Task: estimate the ML-r²SCAN result for Ga5Fe3 (P4/mmm).
Answer: lowest Drude plasma frequency 2.41 eV

Q: What does ML-r²SCAN give for Pd6PtAu2 (C2/m)?
A: The lowest Drude plasma frequency is 4.18 eV.

Task: estimate the ML-r²SCAN result for orthorhombic La₂Co₄Ir₃Au (Pccm).
Answer: lowest Drude plasma frequency 2.01 eV

Task: estimate the ML-r²SCAN result for orthorhombic Hf₂Rh₃As₃ (Pmmm).
Answer: lowest Drude plasma frequency 2.46 eV

Task: estimate the ML-r²SCAN result for monoclinic Er₂V₅Ru₄ (C2/m).
Answer: lowest Drude plasma frequency 1.98 eV

Q: What does ML-r²SCAN give for tetragonal Sr₃Ir₂Zn₇ (P4/mmm)?
A: The lowest Drude plasma frequency is 2.44 eV.

Q: What does ML-r²SCAN give for monoclinic Ca₄Al₂Zn₃ (C2/m)?
A: The lowest Drude plasma frequency is 2.78 eV.

Task: estimate the ML-r²SCAN result for tetragonal HfCu₆Al (P4/mmm).
Answer: lowest Drude plasma frequency 3.97 eV

Task: estimate the ML-r²SCAN result for SnCa2In9 (P4/n).
Answer: lowest Drude plasma frequency 5.79 eV

Task: estimate the ML-r²SCAN result for tetragonal Ir₅Pd (P4/mmm).
Answer: lowest Drude plasma frequency 6.92 eV

Task: estimate the ML-r²SCAN result for ScTa4C5 (I4/m).
Answer: lowest Drude plasma frequency 5.66 eV

Task: estimate the ML-r²SCAN result for tetragonal Sc₄YIn₃ (I4/mmm).
Answer: lowest Drude plasma frequency 1.77 eV